Rough figures, taken from calculations and perturbed at random

{"formula": "wurtzite GaN", "sg": "P63mc", "case": "single Cd atom replacing Ga adjacent to the Ga monovacancy", "xc": "approximate HSE06", "remark": "Cd_Ga–v_Ga can rearrange into a lower defect", "defect-pair binding energy for Cd_Ga(-1) + v_Ga(-1) → Cd_Ga–v_Ga(-2) [eV]": -0.49}
{"formula": "α-Al2O3", "case": "magnesium in place of one aluminum atom next to an yttrium atom occupying an aluminum site", "xc": "approximate HSE06", "binding energy (positive if they attract) (Fermi level at mid-gap) [eV]": -0.26}